Estimates for ideal, clean interfaces

We ran estimated r²SCAN+rVV10 on Pd3P2S8 (0001) on CoF2 (100) and found that its work of interfacial separation is 0.15 J/m2.